Estimated by a model fitted to DFT

* α-GaN, carbon in an interstitial position next to carbon in an interstitial position: estimated hybrid DFT (HSE06) binding energy (Fermi energy at mid-gap, positive means attraction) 2.35 eV
* ferroelectric orthorhombic HfO2, lanthanum replacing hafnium next to fluorine in an interstitial position: estimated hybrid DFT (HSE06) binding energy (Fermi energy at the conduction band edge, positive means attraction) 0.47 eV
* β-Ga2O3, silver replacing gallium next to germanium replacing gallium: ML-estimated hybrid DFT (HSE06) binding energy (Fermi level at the host's own trapped hole's level, positive means attraction) -0.13 eV
* 4H-SiC, magnesium replacing silicon next to nitrogen in an interstitial position: ML-predicted hybrid DFT (HSE06) binding energy (Mg(Si)^{-2} + N(i)^{0} → (Mg(Si)–N(i))^{-2}, positive means attraction) 0.53 eV